About these data: all values are estimated by a machine-learned model of the named method and are neither calculated nor measured. Some random noise has been added.

Note on substitutional P at the interface between Ni3Ge and Si(111) (remark: an idealized interface): bulk-to-interface transfer energy (dopant energy at the best interface site minus that in the semiconductor) with ML-estimated r2SCAN is -0.5 eV.
The pairing energy (isolated defects minus complex) for neutral pair from neutral constituents for the Wᵢ-Oᵢ associate in theta-Al₂O₃, according to ML-estimated HSE06, is 5.33 eV.
The entry for a Mg atom occupying a Si lattice site next to a Sb atom occupying a Ge lattice site in zinc-blende GeSi (F-43m, ordered arrangement of the alloy atoms) records the ML-estimated HSE06 binding energy (energy cost of separating the pair) for neutral defects as 1.87 eV.
According to ML-estimated HSE06, the pairing energy for neutral pair from neutral constituents (isolated defects minus complex) for Te on As's site next to interstitial Na in cubic BAs (F-43m) equals 0.54 eV.
Turning to Ba on Ge's site next to P on Ge's site in zinc-blende SiGe (F-43m, an ordered alloy), the ML-estimated HSE06 binding energy Eb (positive means attraction) for neutral defects amounts to 1.6 eV.
We consider the Tl (hcp)/Ge(001) heterointerface hosting substitutional C on the Ge site (remark: an idealized interface), for which the ML-estimated r2SCAN segregation energy (minimum dopant energy over interface sites minus its energy within the semiconductor) is -0.3 eV.
Our ML-estimated r2SCAN estimate of the interfacial work of separation (both surfaces relaxed, impurity retained by the one that binds it more strongly) for a film of Mo(110) on Mo-terminated SrMoO3(001) (cubic perovskite structure) with Zr impurities at 9.6e14 cm⁻² at the interface (remark: not checked against measurements) is 3.0 J/m².
For reference, the ML-estimated r2SCAN relaxed work of adhesion for Cu(001) on Al2O3(11-20) (corundum structure) with S at a coverage of 0.64 ML trapped beneath the film (remark: not checked against measurements) is 0.2 J/m².
This section concerns N-terminated Ti3AlN(001) (antiperovskite structure) coated with Ba(110), with 1.75 ML of S at the boundary (remark: this method has passed no lab check, and failed one on pairs that react), whose work of separation after relaxation in ML-estimated r²SCAN+rVV10 is 1.7 J/m².
Note that the ML-estimated r²SCAN+rVV10 relaxed separation work (lower of the values for leaving the impurity on the film or on the substrate) for an overlayer of Ag(111) on SiO2(001) (α-cristobalite structure) with a sheet density of 4.9e14 H atoms per cm² at the buried interface (remark: this method failed a lab check: a work of adhesion's change between two substrates) is about 0.49 J/m².
ML-estimated r2SCAN puts the interfacial segregation energy (energy at the preferred interface site, taking the semiconductor interior as zero) for the H_i defect at the Ta/Si(001) interface (remark: an idealized interface) at about -2.10 eV.
Our ML-estimated HSE06 estimate of the binding energy of the complex for neutral defects (positive if bound) for an As–Ta defect pair (As_Si–Ta_Si) in zinc blende SiGe (F4̄3m, ordered alloy phase) is about 0.5 eV.
